Machine-learning estimates, not calculations

| crystal | space group | system | theory | result |
|---|---|---|---|---|
| wurtzite GaN | - | rhenium-lutetium pair (Re_Ga–Lu_Ga) | surrogate HSE | binding energy (positive if they attract) (Lu_Ga(0) + Re_Ga(-1) → Lu_Ga–Re_Ga(-1)) 0.23 eV |
| anatase TiO2 | I41/amd | Be on Ti's site next to Y on Ti's site | ML-predicted HSE | binding energy (positive if they attract) (Be_Ti(0) + Y_Ti(-1) → Be_Ti–Y_Ti(-1)) 0.93 eV |
| w-AlN | - | lithium-arsenic pair (Li_Al–As_Al) | surrogate HSE | binding energy (positive if they attract) (As_Al(+2) + Li_Al(0) → As_Al–Li_Al(+2)) 0.57 eV |
| zircon-type ZrSiO4 | - | titanium-tin pair (Ti_Zr–Sn_Zr) | surrogate HSE | binding energy (positive if they attract) (Sn_Zr(0) + Ti_Zr(0) → Sn_Zr–Ti_Zr(0)) 0 eV |
| baddeleyite-type HfO2 | - | hafnium-nitrogen pair (Hf_i–N_O) | ML-HSE | binding energy (positive if they attract) (between neutral defects) 3.95 eV |
| zinc-blende InP | F-43m | Al on In's site next to Se on P's site | surrogate HSE | binding energy (positive if they attract) (Fermi level at mid-gap) -0.05 eV |
| alpha-Al2O3 | R-3c | Ga on O's site next to Li on Al's site | surrogate HSE | binding energy (positive if they attract) (Fermi level at mid-gap) 1.3 eV |
| 3C-SiC | F-43m | Cl on C's site next to a vacancy of Si | ML-HSE | binding energy (positive if they attract) (Cl_C(+2) + v_Si(-1) → Cl_C–v_Si(+1)) 4.91 eV |
| α-quartz SiO2 | P3_221 | chromium-carbon pair (Cr_i–C_Si) | estimated HSE | binding energy (positive if they attract) (between neutral defects) 1.5 eV |
| beta-Ga2O3 | - | oxygen-arsenic pair (O_i–As_Ga) | estimated HSE | binding energy (positive if they attract) (As_Ga(0) + O_i(0) → As_Ga–O_i(0)) 1.72 eV |
| A-La2O3 | - | chromium-scandium pair (Cr_i–Sc_La) | ML-HSE | binding energy (positive if they attract) (Sc_La(-1) + Cr_i(-1) → Sc_La–Cr_i(-2)) 0.56 eV |
| antiferrodistortive SrTiO3 | - | chromium-aluminum pair (Cr_i–Al_Ti) | ML-HSE | binding energy (positive if they attract) (Al_Ti(-1) + Cr_i(0) → Al_Ti–Cr_i(-1)) 0.16 eV |
| bixbyite In2O3 | Ia-3 | As on O's site next to interstitial Fe | ML-estimated HSE | binding energy (positive if they attract) (As_O(+5) + Fe_i(+2) → As_O–Fe_i(+7)) -2.27 eV |
| cubic BAs | - | silicon-phosphorus pair (Si_B–P_B) | ML-estimated HSE | binding energy (positive if they attract) (P_B(+2) + Si_B(+1) → P_B–Si_B(+3)) -0.92 eV |
| zinc-blende AlAs | F-43m | iron-carbon pair (Fe_i–C_i) | ML-predicted HSE | binding energy (positive if they attract) (C_i(-1) + Fe_i(0) → C_i–Fe_i(-1)) 1.19 eV |
| cubic diamond (C) | - | sodium-beryllium pair (Na_i–Be_i) | ML-estimated HSE | binding energy (positive if they attract) (Be_i(+1) + Na_i(+1) → Be_i–Na_i(+2)) -0.79 eV |
| B4 ZnO | - | silicon-antimony pair (Si_O–Sb_Zn) | ML-estimated HSE | binding energy (positive if they attract) (Sb_Zn(+3) + Si_O(0) → Sb_Zn–Si_O(+3)) 0.92 eV |
| hexagonal BN | - | hydrogen-yttrium pair (H_i–Y_B) | surrogate HSE | binding energy (positive if they attract) (Y_B(0) + H_i(-1) → Y_B–H_i(-1)) 1.16 eV |
| zinc-blende Si0.5Ge0.5 | - | tantalum-phosphorus pair (Ta_Ge–P_Si), chemically ordered alloy | ML-HSE | binding energy (positive if they attract) (Fermi level at mid-gap) -0.24 eV |
| molybdenite (MoS2) | P6_3/mmc | lithium-tungsten pair (Li_i–W_Mo) | estimated HSE | binding energy (positive if they attract) (W_Mo(0) + Li_i(+1) → W_Mo–Li_i(+1)) -0.13 eV |
| CuAu-type In0.5Ga0.5As | - | lithium-carbon pair (Li_i–C_As), chemically ordered alloy | ML-estimated HSE | binding energy (positive if they attract) (between neutral defects) 0.96 eV |
| monoclinic ZrO2 | - | zinc-yttrium pair (Zn_Zr–Y_Zr) | ML-predicted HSE | binding energy (positive if they attract) (Y_Zr(-1) + Zn_Zr(+1) → Y_Zr–Zn_Zr(0)) 1.01 eV |
| α-SnO | P4/nmm | interstitial Cu next to interstitial H | estimated HSE | binding energy (positive if they attract) (Cu_i(+1) + H_i(+1) → Cu_i–H_i(+2)) -0.04 eV |
| diamond cubic Si | - | palladium-boron pair (Pd_Si–B_Si) | surrogate HSE | binding energy (positive if they attract) (B_Si(-1) + Pd_Si(+1) → B_Si–Pd_Si(0)) 0.45 eV |
| ordered Hf0.5Zr0.5O2 | Pc | titanium-carbon pair (Ti_Zr–C_Zr), chemically ordered alloy | estimated HSE | binding energy (positive if they attract) (C_Zr(-2) + Ti_Zr(-1) → C_Zr–Ti_Zr(-3)) 0.2 eV |
| zinc-blende GaP | F-43m | lithium-silicon pair (Li_i–Si_Ga) | ML-estimated HSE | binding energy (positive if they attract) (Si_Ga(+1) + Li_i(+1) → Si_Ga–Li_i(+2)) -0.43 eV |
| cubic ZnS | - | nitrogen-arsenic pair (N_S–As_S) | surrogate HSE | binding energy (positive if they attract) (Fermi level at mid-gap) -0.23 eV |
| 2H-WSe2 | - | titanium-fluorine pair (Ti_W–F_Se) | estimated HSE | binding energy (positive if they attract) (F_Se(+1) + Ti_W(-1) → F_Se–Ti_W(0)) 1.26 eV |
| cubic ZnSe | - | silicon-sulfur pair (Si_Zn–S_Se) | ML-estimated HSE | binding energy (positive if they attract) (Fermi level at mid-gap) 0.04 eV |
| wurtzite BeO | - | tantalum-iron pair (Ta_Be–Fe_Be) | ML-HSE | binding energy (positive if they attract) (Fe_Be(0) + Ta_Be(+2) → Fe_Be–Ta_Be(+2)) 0.47 eV |
| InGaZnO4 | P2/m | manganese-lithium pair (Mn_i–Li_Zn), chemically ordered alloy | ML-predicted HSE | binding energy (positive if they attract) (Li_Zn(-1) + Mn_i(+3) → Li_Zn–Mn_i(+2)) 1.97 eV |
| alpha-quartz GeO2 | P3121 | vacancy of Ge next to interstitial Cu | ML-estimated HSE | binding energy (positive if they attract) (v_Ge(-4) + Cu_i(+1) → v_Ge–Cu_i(-3)) 4.73 eV |